{"compound": "Ga4PdRh3Sr2", "space_group": "P-4m2", "method": "ML-r2SCAN", "total density of states (TDOS) at E_F [per eV per atom]": 0.405}
{"compound": "NbLaBa2O6", "space_group": "Fm-3m", "method": "ML-r²SCAN shifted to the HSE06 gap", "direct absorption coefficient at 589 nm [per μm]": 0.0}
{"compound": "Au2PdCoLa", "space_group": "P4/nmm", "method": "ML-r2SCAN", "imaginary part of the dielectric constant due to interband transitions at 1.25 eV": 28.4}
{"compound": "PdIrNi4", "space_group": "P4/mmm", "method": "ML-r2SCAN", "spectral reflectance R(λ) at 633 nm [%]": 73.6}
{"compound": "R-3m LiPb(10-11) on Pna21 LiB3O5(210)", "method": "ML-r²SCAN+rVV10", "dipole potential step across the interface [eV]": 0.24}
{"compound": "Pt2Ag4Bi3", "space_group": "P-3m1", "method": "ML-r2SCAN", "C11 [GPa]": 130}
{"compound": "Sr(0001)/AlGaN2(010) [wurtzite (10-10)] stack, coincidence cell 3", "method": "ML-r²SCAN+rVV10 with HSE06 band edges", "remark": "this method failed a lab check", "barrier height Φ_Bp [eV]": 2.37}
{"compound": "amorphous Te74Pt11La10P5 oxide", "method": "ML-r²SCAN+rVV10", "remark": "a learned potential made the glass", "mean cation coordination number": 4.51}
{"compound": "ZnBaSb3", "space_group": "P41212", "method": "ML-r2SCAN", "DOS(E_F) (with SOC) [per eV per atom]": 0.321}
{"compound": "Mg2ZnO3", "space_group": "P-3m1", "system": "(10-11) surface, from the bulk band edges", "method": "ML-HSE06", "electron affinity (EA) [eV]": 1.02}
{"compound": "IrPdTi", "space_group": "Pnma", "method": "ML-r2SCAN", "total density of states (TDOS) at E_F [per eV per atom]": 0.63}
{"compound": "Zr2Fe2O7", "space_group": "Fd-3m", "system": "neutral vacant oxygen site (Va_{O}), O-rich", "method": "ML-r2SCAN", "formation energy before relaxation [eV]": 4.88}
{"compound": "Al3PdCo2Zr3", "space_group": "P-62m", "method": "ML-r2SCAN", "imaginary part of the dielectric constant due to interband transitions at 5 eV": 9.2}
{"compound": "InAgF4", "space_group": "P3121", "method": "ML-r2SCAN", "ab-plane hole mass [m_e]": 20.0}
{"compound": "Ga2SiAg2Se4S2", "space_group": "P21", "system": "at 300 K", "method": "ML-r2SCAN", "thermal-conductivity-weighted median phonon group velocity [km s⁻¹]": 1.54}
{"compound": "Al2Be3C3", "space_group": "Cm", "method": "ML-r2SCAN", "lateral contraction ratio ν": 0.168}